None of the values below was calculated or measured; each is a machine-learned estimate of what the named method would yield. Some random noise has been added.

Note on the titanium nitride (001)/molybdenum disilicide (001) boundary decorated with 14.7 F atoms per square nanometre (remark: not checked against measurements): work of separation after relaxation with ML-r²SCAN is about 0.9 J m⁻².
Within the ML-r²SCAN approximation, the dopant segregation energy for Be on the Ge sublattice at the interface of Y5Ge3 on germanium(111) (remark: an idealized interface) takes the value -0.6 eV.
Result for the palladium(001)/strontium molybdate(IV) (110) junction incorporating 11.3 Al atoms per square nanometre (remark: this method has passed no lab check, and failed one on pairs that react), ML-r2SCAN+rVV10 level, separation energy per unit area (after relaxation, impurity kept on the side that minimizes the energy): 2.9 J m⁻².
ML-r2SCAN+rVV10 work of separation after relaxation for Ta-ended ditantalum nitride (0001) coated with copper(111), with F at a coverage of 1/3 ML at the boundary (remark: this method has passed no lab check, and failed one on pairs that react): 1.9 J m⁻².
System: the gold(111)-on-titanium monosilicide (001) interface carrying Cr at a dose of 8.5e14 cm^-2 (remark: not checked against measurements); functional: ML-r²SCAN; impurity-modified work of separation: 3.0 J m⁻².
With exchange and correlation described by ML-r²SCAN, the bulk-to-interface transfer energy (dopant energy at the best interface site minus that in the semiconductor) for the S_Si substitutional defect at the buried interface of cobalt monosilicide (FeSi type)-covered silicon(110) (remark: an idealized interface) is about -2.7 eV.
Note on the defect in germanium made by adding Nb at an interstitial site to the vacancy-centred Se4V cluster (remark: all defects neutral): incremental interstitial binding energy with ML-HSE is about 1.8 eV.
Using ML-HSE, we find that the pairing energy (isolated defects minus complex) for neutral defects for a Te–Ti defect pair (Te_Ge–Tiᵢ) in Ge is about 0.91 eV.
Using ML-r2SCAN+rVV10, we find that the relaxed interfacial work of separation for a layer of copper(001) on a substrate of TaN-ended ditantalum nitride (-12-11) with 1.2e15 atoms/cm² of Mg sandwiched between them (remark: this method has passed no lab check, and failed one on pairs that react) is about 2.5 J m⁻².
